Estimates, from a fitted model

ML-estimated enthalpy of formation [eV/atom]:
Cs6Cu3Ru2Br18: -1.18
NiLa<sub>3</sub>AlSe<sub>7</sub>: -1.70
Mn<sub>2</sub>Ce: -0.13
Sn<sub>2</sub>BrF<sub>3</sub>: -1.95
monoclinic Pt<sub>7</sub>Ti<sub>2</sub> [C2/m]: -0.75
Zn<sub>6</sub>Zr<sub>3</sub>As<sub>4</sub>O<sub>18</sub>: -2.20
CeLiF<sub>4</sub>: -4.02
YbAl3H12: -0.16
TaF4: -3.08
Y<sub>2</sub>Te<sub>3</sub>: -1.61
Sn4Tl9: 0.00
Ti2.8Zr0.2N1.29: -1.28
PdMg<sub>2</sub>: -0.51
Ca7H12Br2: -0.92
monoclinic SmBr<sub>3</sub>O<sub>9</sub> [P2<sub>1</sub>/c]: -0.68
Al<sub>3</sub>Zr<sub>5</sub>: -0.47
Fe<sub>2.41</sub>Al<sub>0.175</sub>In<sub>0.175</sub>O<sub>4</sub>: -1.82
NiFeGa<sub>2</sub>: -0.30
Pb<sub>3</sub>GdCl<sub>15</sub>: -1.15
PbLa: -0.74
SnCl4: -1.07
CdHFO: -1.67
Ce<sub>3</sub>Sb<sub>2</sub>: -1.13
DyOF: -4.22
Dy2Y3Al2Fe4Pb9: -0.36
GaBe<sub>2</sub>KH<sub>8</sub>: -0.15
Ca<sub>5</sub>Br<sub>2</sub>O<sub>4</sub>: -3.10
WCe<sub>3</sub>Br<sub>3</sub>O<sub>6</sub>: -3.02
Ti<sub>5</sub>C<sub>6</sub>: -0.88
S<sub>5</sub>Si<sub>3</sub>: -0.78
rhombohedral InCl<sub>3</sub> [R-3]: -1.40
Ag<sub>2</sub>Cs<sub>7</sub>Cl<sub>9</sub>: -1.94